Output of a DFT surrogate for materials that may not exist (not simulated directly):

Hf₂Ta₂ZnSnO₁₁ in No. 9 by ML-DFT (r2SCAN) (remark: without LO-TO splitting) -> highest Γ-point phonon frequency 880 cm-1
ZnCaAg₂P₂ in No. 164 by ML-DFT (r2SCAN) (remark: without LO-TO splitting) -> highest Γ-point phonon frequency 280 cm-1
Sr₂₄Nb₁₅TeO₆₄ in No. 160 by ML-DFT (r2SCAN) (remark: without LO-TO splitting) -> highest Γ-point phonon frequency 869 cm-1
Cs₂AgVF₆ in No. 61 by ML-r2SCAN+U (remark: without LO-TO splitting) -> highest Γ-point phonon frequency 553 cm-1
SmInGaAlO₆ in No. 2 by ML-hybrid DFT (HSE06) (remark: without LO-TO splitting) -> highest Γ-point phonon frequency 741 cm-1
Sc₂RhSi in No. 65 by ML-DFT (r2SCAN) (remark: without LO-TO splitting) -> highest Γ-point phonon frequency 333 cm-1
Ba₃FeNb₂O₉ in No. 164 by ML-DFT (r2SCAN) (remark: without LO-TO splitting) -> highest Γ-point phonon frequency 769 cm-1
Ti6Sn7O26 in P21 by ML-DFT (r2SCAN) (remark: without LO-TO splitting) -> highest Γ-point phonon frequency 805 cm-1